Estimates, from a fitted model

Each compound, then its ML-estimated maximum zone-centre phonon frequency [cm⁻¹]
AlMgLi₂F₇, 700
SnIr₄O₈, 710
NaSi₂Ag, 520
Cd₇BaO₁₂ (No. 12), 690
Ti₃Fe₂O₈, 740
YSeBr, 220
K2SnF6, 580
Ga₄K₃H₂₄N₁₃, 3200
BClO₃S, 1300
Ag₃TaS₄, 400
PrSiAs, 370
WScN₃, 910
Dy₃VC₅, 1100
CdSbO₃, 680
KCa₂IO₆, 720
Cu₄Fe₃MnO₉, 650
Ba₀.₂Sr₀.₈Co₂As₂, 270
InNi₂PO₆, 1000
SeIr₁₂, 230
NaIF₄, 540
YNb7O19, 940
Rh₃Ca₁₁C₈, 1100
CaIr0.78Pt0.22O3, 690
B₆Pt, 1200
Ca₀.₁Fe₀.₉CO₃, 1400
Hg₃Mn₂Ba₃GeSe₁₂, 310
Ti3Ag8, 240
ScYBaO₄, 650
Ba₂TmSbO₆, 760
CsBr0.95Sn0.05, 88
CaMnBa₂O₅, 670
HInS₂, 1800